However they are worded, all statements below give machine-learned estimates of the named method's results, not calculations or measurements. Some random noise has been added.

Entry for Ni at the Al position adjacent to Mg at the Al position (Ni$_{Al}$–Mg$_{Al}$) in θ-aluminum oxide: ML-HSE binding energy E$_b$ (neutral pair from neutral constituents, positive means attraction) = 1.14 eV.
Applied to a defect pair of a Sr monovacancy and a substitutional Pt impurity at the Ti site in tetragonal SrTiO3, ML-HSE gives the binding energy (positive if they attract) (between neutral defects) as -0.1 eV.
For a system consisting of the Te–Sn complex (TeO–SnSr) in antiferrodistortive SrTiO3, the ML-HSE E_b for neutral pair from neutral constituents (positive if bound) is 1.32 eV.
At the ML-r²SCAN level, the interface segregation energy (lowest-energy interface site minus semiconductor bulk site) for an interstitial Pt atom at the interface that SiGe(110) forms with V3Ge (relaxed from COD 1538974) (remark: an idealized interface) is -2.2 eV.
